These calculated values have been blurred a little, so none is exact

At the approximate HSE06 level, tungsten at a hafnium site next to a Zr_Hf substitution in monoclinic HfO2 (space group P21/c) shows a pair binding energy for a Fermi level at the host's own trapped hole's level of 0.03 eV.

At the approximate HSE06 level, the nearest-neighbour pair of a vacancy on the Hf sublattice and Si substituting for Hf in hafnon (HfSiO4) (remark: the host may rearrange around Si_Hf–v_Hf(+2); the host may rearrange around v_Hf(+2)) shows a binding energy (positive if they attract) (Si_Hf(0) + v_Hf(+2) → Si_Hf–v_Hf(+2)) of 2.26 eV.

At the approximate HSE06 level, C at an O site next to N in place of one O atom in HfZrO4 (space group Pc) (an ordered alloy) (remark: a level of C_O–N_O may be missing) shows a binding energy for C_O(+1) + N_O(-1) → C_O–N_O(0) of 1.58 eV.

According to approximate HSE06, a complex of an interstitial H atom and N occupying one O site at nearest-neighbour separation in β-Ga2O3 (remark: N_O–H_i(+5) may not be converged) has a binding energy (attraction positive) for N_O(+4) + H_i(+1) → N_O–H_i(+5) of -0.67 eV.

According to approximate HSE06, Al on Zn's site next to a vacancy of Zn in zinc-blende ZnTe has an energy released by the reaction Al_Zn(+1) + v_Zn(-1) → Al_Zn–v_Zn(0) of 0.5 eV.

According to approximate HSE06, Re on the W sublattice and substitutional C on the S site on neighbouring sites in 2H-WS2 (space group P63/mmc) (remark: the donor level of Re_W is probably too deep) has a binding energy (positive if they attract) (between neutral defects) of 1.32 eV.

According to approximate HSE06, N on O's site next to N on O's site in α-quartz SiO2 (remark: the host may rearrange around N_O–N_O(+3); N_O–N_O(+3) may not be converged) has a binding energy associated with N_O(+1) + N_O(+1) + h⁺ → N_O–N_O(+3) of 2.5 eV.

At the approximate HSE06 level, a Sn atom occupying an In site next to Sn at an In site in In0.5Ga0.5As, with In and Ga in alternate (001) planes (the real alloy is mostly random) (remark: Sn_In–Sn_In(+2) can rearrange into a lower defect) shows a complex binding energy for total charge +2 of 0.15 eV.

According to approximate HSE06, the Ge_C-P_C pair in diamond (C) has a pair binding energy for a Fermi level at mid-gap of -1.69 eV.

At the approximate HSE06 level, the 1NN complex of In occupying one Zn site with F occupying one O site in wurtzite ZnO shows a fixed-charge binding energy (q = 0) of -0.36 eV.

According to approximate HSE06, substitutional Ge on the Al site with an empty N lattice site as its nearest neighbour in wurtzite AlN has a binding energy (positive if they attract) (between neutral defects) of 2.95 eV.

According to approximate HSE06, Mg substituting for In next to a W atom occupying an In site in bixbyite In2O3 has a binding energy in the neutral charge state of 3.07 eV.

At the approximate HSE06 level, the Zn_Ga-Zn_Ga complex in zinc-blende GaSb (space group F-43m) shows a binding energy (positive if they attract) (between neutral defects) of -0.1 eV.

According to approximate HSE06, the B vacancy and the Mg_B substitutional defect on neighbouring sites in cubic BN (remark: Mg_B–v_B can rearrange into a lower defect) has a reaction energy gain for Mg_B(-1) + v_B(0) → Mg_B–v_B(-1) of 0.41 eV.

At the approximate HSE06 level, an interstitial N atom and the Bi-on-Si substitution on neighbouring sites in silicon shows a binding energy (positive if they attract) (Bi_Si(+1) + N_i(-1) → Bi_Si–N_i(0)) of 0.8 eV.

At the approximate HSE06 level, a missing P atom next to a H_i interstitial in zinc-blende GaP (space group F-43m) (remark: v_P–H_i can rearrange into a lower defect; v_P can rearrange into a lower defect) shows a binding energy for all-neutral constituents of 2.67 eV.

At the approximate HSE06 level, the Na-on-Sr substitution and a single F atom replacing O on neighbouring sites in tetragonal SrTiO3 (space group I4/mcm) (remark: sensitive to the host's soft mode; the perfect host can distort, which the reference lacks) shows a binding energy (positive if they attract) (between neutral defects) of 2.91 eV.

According to approximate HSE06, a nearest-neighbor pair of a missing carbon atom and a N_C substitution in zinc-blende SiC has a binding energy for all-neutral constituents of 0.81 eV.

According to approximate HSE06, Cd substituting for In paired with a N atom occupying a P site in zinc-blende InP has a binding energy for E_F pinned at the conduction band's bottom of 0.02 eV.